Predictions of a model fitted to DFT for real and hypothetical materials (not first-principles results).

[ML-r2SCAN meta-GGA] Dy3AsO3 (C2/m): elastic constant C12 = 76 GPa
[ML-r2SCAN meta-GGA] La3Ni2In4 (P-6): elastic constant C12 = 43 GPa
[ML-r2SCAN meta-GGA] Ti12PtIn3 (P4/mmm): elastic constant C12 = 92 GPa
[ML-r2SCAN meta-GGA] MgB₂S₄O₁₆ (C2/c): elastic constant C12 = 19 GPa
[ML-r2SCAN meta-GGA] Er₂Au₄ZnIr₃ (P4̄m2): elastic constant C12 = 133 GPa
[ML-r2SCAN meta-GGA] Y₃CoGa₃ (C2/m): elastic constant C12 = 51 GPa
[ML-r2SCAN meta-GGA] Ce₁₂Re₅C₁₅ (P6̄2m): elastic constant C12 = 62 GPa
[ML-r2SCAN meta-GGA] MgFeRhSi (F-43m): elastic constant C12 = 106 GPa
[ML-r2SCAN meta-GGA] SrGaSn5 (R-3m): elastic constant C12 = 33 GPa
[ML-r2SCAN meta-GGA] MgZrS2 (P63/mmc): elastic constant C12 = 61 GPa
[ML-r2SCAN meta-GGA] Ca5AgGa4 (P4/mmm): elastic constant C12 = 31 GPa
[ML-r2SCAN+rVV10] Ba₃MgO (Pm3̄m): elastic constant C12 = 20 GPa
[ML-r2SCAN meta-GGA] Ho2Pd4SnGa3 (P-4m2): elastic constant C12 = 92 GPa
[ML-r2SCAN meta-GGA] Sr₂HoCa₂GaO₇ (Ima2): elastic constant C12 = 65 GPa
[ML-r2SCAN meta-GGA] Ga₂TiAl (Fm3̄m): elastic constant C12 = 84 GPa
[ML-r2SCAN meta-GGA] Zn₂AsPO₇ (C2/c): elastic constant C12 = 83 GPa
[ML-r2SCAN meta-GGA] Ti14Ge4Pt3C6 (P2/m): elastic constant C12 = 117 GPa
[ML-r2SCAN meta-GGA] PtZr3S6 (R-3): elastic constant C12 = 43 GPa
[ML-r2SCAN meta-GGA] Sm₂CoZn₈ (P4/mmm): elastic constant C12 = 42 GPa
[ML-r2SCAN meta-GGA] Mg₁₁ZrCo₈Cu₂Pt (Pmm2): elastic constant C12 = 48 GPa
[ML-r2SCAN meta-GGA] YAu₂Si (Cmcm): elastic constant C12 = 86 GPa
[ML-r2SCAN meta-GGA] Ba3Hf3Ni7As10P3 (I4mm): elastic constant C12 = 59 GPa
[ML-r2SCAN meta-GGA] InAg₄Zn₂ (R3̄m): elastic constant C12 = 75 GPa
[ML-r2SCAN meta-GGA] Sr₇FeSn₉Ge₁₄Pd₇ (P2/m): elastic constant C12 = 49 GPa